ML-HSE06+SOC predicts that AlAs/GaAs0.75P0.25 on In0.875Al0.125As(001) (remark: this method failed a lab check) has an electron barrier from the first layer into the second of -0.37 eV.
ML-r2SCAN gives Ti<sub>2</sub>Ta<sub>3</sub>Ru<sub>4</sub>AgSi<sub>5</sub> [I-4m2] a shear modulus of 88 GPa.
ML-r2SCAN predicts that Mn<sub>6</sub>RuPt [P4/mmm] has a plasma frequency of 3.61 eV.
ML-r2SCAN predicts that Ti<sub>5</sub>As<sub>2</sub>S<sub>2</sub>O<sub>4</sub> [P4/mbm] has an estimated band gap of 0.00 eV.
ML-r2SCAN predicts that CoPdGa<sub>2</sub> [P4/mmm] has a plasma frequency of 6.08 eV.
ML-HSE06+SOC predicts that an In<sub>x</sub>Ga<sub>1−x</sub>P (x = 0.5)/In<sub>0.5</sub>Ga<sub>0.5</sub>Sb<sub>0.25</sub>P<sub>0.75</sub> heterostructure on a (001) AlP substrate (remark: this method failed a lab check) has an electron barrier from the first layer into the second of -0.19 eV.
ML-r2SCAN+rVV10 with HSE06 band edges predicts that Br on S's site in BaS2 [C2/c] (in the growth that favours it most) (remark: further charges may be stable) has a formation energy with Fermi level in mid gap of 1.35 eV.
ML-r2SCAN gives a neutral Fe vacancy in YFe4Si2 [Pnnm] (Fe-rich) a formation energy of 1.68 eV.
ML-r2SCAN with hybrid band edges gives the a-Sc<sub>0.7</sub>In<sub>0.3</sub>O<sub>1.5</sub>/GaSb insulator-semiconductor interface (remark: a learned potential made the glass; this method failed a lab check) an electron barrier of 1.14 eV.
ML-HSE06+SOC predicts that ZnO/Mg0.25Zn0.75O on GaN(10−10) (remark: this method failed a lab check) has an electron barrier from the first layer into the second of 0.32 eV.
ML-r2SCAN with HSE06's shift gives amorphous Ta85Sc15 oxide (remark: a learned potential made the glass; this method failed a lab check) an estimated Tauc gap of 4.71 eV.
ML-HSE06 predicts that RuTaSe<sub>4</sub> [Cm] has an estimated band gap of 0.00 eV.
ML-r2SCAN+rVV10 gives Fr<sub>3</sub>Rb<sub>3</sub>Sn<sub>2</sub>As<sub>4</sub> [Pm-3m] (temperature: 300) a mean lattice thermal conductivity with one isotope of each element at 300 K by the Boltzmann equation in r2SCAN of 0.285 W/(m K).
ML-r2SCAN+rVV10 predicts that a neutral Li vacancy in Li2HgGeTeS3 [P1] (Li-rich) has a formation energy of 3.15 eV.
ML-PBEsol gives the (101) surface of Sc<sub>3</sub>Te<sub>2</sub>S<sub>2</sub> [C2/m] a surface energy of 0.47 J/m².
ML-HSE06+SOC gives a Ge<sub>1−x</sub>Sn<sub>x</sub> (x = 0.0625)/ZnS<sub>1−x</sub>Se<sub>x</sub> (x = 0.125) heterostructure on a (001) GaAs substrate (remark: this method failed a lab check) an electron barrier from the first layer into the second of 0.16 eV.
ML-r2SCAN predicts that Pt3Ge5 [Cmmm] has a plasma frequency of 4.54 eV.
ML-r2SCAN predicts that the (201) surface of La<sub>2</sub>Si<sub>4</sub>Te<sub>5</sub>Se<sub>3</sub>S<sub>3</sub> [Cm] (from the bulk band edges) has an ionization energy of 5.83 eV.
ML-r2SCAN+rVV10 predicts that amorphous Sb<sub>17</sub>Te<sub>81</sub>S<sub>2</sub> (at.%) (remark: a learned potential made the glass) has a formation energy of 0.07 eV/atom.
ML-r2SCAN predicts that amorphous SiO<sub>2</sub>/HfO<sub>2</sub> with a mixed-oxide dipole layer (50% Ga, 50% Rb) (remark: a learned potential made the glass; this method failed a lab check; the HfO2 is largely crystalline) has a threshold shift of -1.015 V.
ML-r2SCAN+rVV10 with HSE06 band edges gives K(110) on top of YF<sub>3</sub>(111) (β-YF3 type) an electron barrier of 2.27 eV.
ML-HSE06+SOC gives an AlSb/In<sub>x</sub>Ga<sub>1−x</sub>As (x = 0.375) heterostructure on a (110) GaAs substrate (remark: this method failed a lab check) an electron barrier from the first layer into the second of -0.02 eV.
ML-r2SCAN+rVV10 gives amorphous Ag<sub>19</sub>In<sub>8</sub>Te<sub>30</sub>S<sub>43</sub> (at.%) (remark: a learned potential made the glass) a Young's modulus of 30.2 GPa.
ML-r2SCAN predicts that the Ga–Ru exchange defect in Hf<sub>4</sub>Sc<sub>2</sub>Ga<sub>9</sub>Ru<sub>3</sub> [P6<sub>3</sub>/mmc] (charge: 0) has an energy to exchange two nearby atoms of 1.04 eV.
an ML model of the study of adsorption in HSE06 (starting from r2SCAN's structures) gives the (116) surface of YPdZnGe<sub>2</sub> [I-4m2] an adsorption energy of OH by HSE06 of -1.00 eV.
ML-r2SCAN with HSE06 band edges gives the InAlAs<sub>2</sub>(001)–Nb<sub>4</sub>N<sub>5</sub> interface (remark: this method failed a lab check) an electron barrier of 0.69 eV.
ML-r2SCAN predicts that V<sub>3</sub>Ga<sub>4</sub> [I4/mmm] has a plasma frequency of 2.86 eV.
ML-HSE06 on a learned potential's paths gives vacancy-mediated Sr self-diffusion in SrRu<sub>2</sub>O<sub>6</sub> [P-31m] (ion charge: 2, path: the easiest) a migration barrier of 2.18 eV.
ML-G0W0 with spin-orbit coupling predicts that Sr<sub>3</sub>Ge<sub>2</sub>As<sub>4</sub> [C2/c] has an estimated band gap of 1.44 eV.
an ML model of a learned potential gives amorphous Y55Al24Si21 oxide a density of 4.17 g/cm³.
ML-r2SCAN+U predicts that K<sub>3</sub>Ba<sub>2</sub>UO<sub>6</sub> [C2/m] (remark: without LO-TO splitting) has a highest zone-center phonon of 534 cm⁻¹.
ML-r2SCAN+rVV10 predicts that an isolated Zn impurity in tin [R-3m] has a heat of solution from its element of 0.61 eV.